Machine-learning estimates, not calculations

hexagonal La2O3 in P-3m1, complex of a vacant La site and P on the La sublattice at nearest-neighbour separation | ML-predicted HSE06 (remark: shallow levels aren't counted) | +1/-1 ionization level above the VBM 1.33 eV
HfZrO4 in Pc, substitutional oxygen on the hafnium sublattice paired with substitutional scandium on the hafnium sublattice, an ordered alloy | ML-predicted HSE06 (remark: shallow levels aren't counted) | -4/-5 level relative to the VBM 4.37 eV